Estimated by a model fitted to DFT

1. Pm-3m VTc(100) on Cmcm Zr3AlN(021): ML-r²SCAN+rVV10 work of separation 5.21 J m⁻²
2. TaN(11-20) (P-6m2)/monoclinic MoO2(100): ML-r²SCAN+rVV10 work of separation 3.45 J m⁻²
3. B2 PrMg(100)/hexagonal Re(0001): ML-r²SCAN+rVV10 work of separation 3.18 J m⁻²
4. Ca(001)/HfC(110) interface: ML-r²SCAN+rVV10 (remark: this method has passed no lab check, and failed one on pairs that react) work of separation 2.72 J m⁻²
5. tetragonal Ba2HfS4(001)/trigonal BeF2(01-11): ML-r²SCAN+rVV10 work of separation 0.62 J m⁻²
6. orthorhombic PtSi(100)/hexagonal Sr(0001): ML-r²SCAN+rVV10 work of separation 2.6 J m⁻²
7. L21 Co2FeAl(100)/rock-salt LiF(100): ML-r²SCAN+rVV10 (remark: this method failed a lab check: work of separation) work of separation 0.97 J m⁻²
8. tetragonal Th2N2Te(102)/monoclinic ZnAs2(100): ML-r²SCAN+rVV10 work of separation 0.62 J m⁻²
9. Pd(001) on MoC(10−11) (tungsten carbide structure): ML-r²SCAN+rVV10 (remark: this method has passed no lab check, and failed one on pairs that react) work of separation 4.33 J m⁻²
10. cubic ScB12(100)/fcc Cu(110): ML-r²SCAN+rVV10 work of separation 3.26 J m⁻²
11. P4/mmm NbRu(110) on P63/mmc Zr2InN(0001): ML-r²SCAN+rVV10 work of separation 4.47 J m⁻²
12. tetragonal Ti5Si4(101)/hexagonal NbSi2(10-10): ML-r²SCAN+rVV10 work of separation 3.51 J m⁻²
13. cubic BaF2(111)/cubic GeTe(111): ML-r²SCAN+rVV10 work of separation 0.33 J m⁻²
14. P63mc ZnS(0001)A [4H polytype] on R-3m Sb2Te3(0001): ML-r²SCAN+rVV10 work of separation 0.29 J m⁻²
15. R-3m BaTiF6(01-12) on Fm-3m KI(100): ML-r²SCAN+rVV10 work of separation 0.29 J m⁻²
16. tetragonal MgH2(100)/orthorhombic SrH2(100): ML-r²SCAN+rVV10 work of separation 0.73 J m⁻²
17. P4/mmm Ba2Nb5O9(001) on Fm-3m NbN(100): ML-r²SCAN+rVV10 work of separation 1.35 J m⁻²
18. Fd-3m YPt2(100) on P-3m1 MgAl2C2(0001): ML-r²SCAN+rVV10 (remark: this method failed a lab check: work of separation) work of separation 2.13 J m⁻²
19. orthorhombic Pd3B(001)/monoclinic ZnAs2(100): ML-r²SCAN+rVV10 (remark: this method failed a lab check: work of separation) work of separation 1.51 J m⁻²
20. Pm-3m RuAl(111) on P63/mmc WS2(0001): ML-r²SCAN+rVV10 (remark: this method failed a lab check: work of separation) work of separation 1.38 J m⁻²
21. cubic TaC(100)/rhombohedral MgPdF6(01-12): ML-r²SCAN+rVV10 (remark: this method failed a lab check: work of separation) work of separation 2.27 J m⁻²
22. I4/mmm Ca4P2O(001) on Fm-3m CaF2(111): ML-r²SCAN+rVV10 work of separation 0.61 J m⁻²
23. Fm-3m Al(100) on R-3m Bi4Se3(0001): ML-r²SCAN+rVV10 work of separation 0.62 J m⁻²
24. Ce(111)/HfSi2(111) interface: ML-r²SCAN+rVV10 (remark: this method has passed no lab check, and failed one on pairs that react) work of separation 3.06 J m⁻²
25. hexagonal AlN(11-20)/rock-salt NdN(100): ML-r²SCAN+rVV10 work of separation 2.42 J m⁻²
26. cubic SrHg(110)/cubic C(110): ML-r²SCAN+rVV10 (remark: this method failed a lab check: work of separation) work of separation 1.94 J m⁻²
27. skutterudite IrSb3(110)/monoclinic SrAl4O7(001): ML-r²SCAN+rVV10 work of separation 1.3 J m⁻²
28. Na(110)/BeAl2O4(100) interface: ML-r²SCAN+rVV10 (remark: this method failed a lab check: a work of adhesion's change between two substrates) work of separation 1.24 J m⁻²
29. Ca(001) on Ta-ended TaB2(0001) (aluminium diboride structure): ML-r²SCAN+rVV10 (remark: this method has passed no lab check, and failed one on pairs that react) work of separation 2.06 J m⁻²
30. monoclinic Ta6S(001)/cubic Fe(111): ML-r²SCAN+rVV10 work of separation 4.84 J m⁻²
31. Be(0001)/Ca-terminated CaTiO3(010) interface: ML-r²SCAN+rVV10 (remark: this method failed a lab check: a work of adhesion's change between two substrates) work of separation 1.13 J m⁻²
32. I4/mcm Ni2B(101) on I4/mmm WSi2(110): ML-r²SCAN+rVV10 work of separation 4.19 J m⁻²